Machine-learning estimates, not calculations

crystal	functional	remark	work of separation [J/m²]
P6/mmm YSi2(10-11) with a P-42_1c Pd4Se(100) overlayer	estimated r2SCAN+rVV10	-	3.57
P6_3mc GaN(11-20) with a P6/mmm MgB2(10-10) overlayer	estimated r2SCAN+rVV10	this method failed a lab check: work of separation	2.51
Pt(111)/MgB2(10−11) interface	estimated r2SCAN+rVV10	this method has passed no lab check, and failed one on pairs that react	3.9
Pnnm InS(010) with a Fm-3m NdS(100) overlayer	estimated r2SCAN+rVV10	this method failed a lab check: work of separation	1.14
Pm-3m LaZn(110) with a P6/mmm LaGa2(0001) overlayer	estimated r2SCAN+rVV10	-	2.52
Fm-3m Li2S(110) with a P6_3/mmc CuScO2(11-22) overlayer	estimated r2SCAN+rVV10	-	1.15
Pm-3m HoTl(110) on P63/mmc Ti(0001)	estimated r2SCAN+rVV10	-	2.95
Pnnm CaBr2(100) with a Fm-3m SrS(100) overlayer	estimated r2SCAN+rVV10	-	0.5